Estimated by a model fitted to DFT

Compound; Theory; Remark; Separation work [J/m2]
hexagonal Zr(10-11)/tetragonal SnO2(101) junction; surrogate r2SCAN+rVV10; this method failed a lab check: work of separation; 6.6
orthorhombic Nb2B3(010)/tetragonal Fe2B(001) junction; surrogate r2SCAN+rVV10; -; 4.4
cubic Ir(100)/hexagonal MoC(10-10) junction; surrogate r2SCAN+rVV10; -; 5.5
hexagonal Co(10-10)/rhombohedral Pd20Te7(01-12) junction; surrogate r2SCAN+rVV10; -; 2.7